Surrogate-model predictions

When the complex formed by Hf-site Be and a Hf vacancy defect in HfO$_2$ (Pca2$_1$, no. 29) is calculated with ML-predicted HSE, the binding energy (positive if they attract) (Be_Hf(-2) + v_Hf(-2) → Be_Hf–v_Hf(-4)) is 0.39 eV.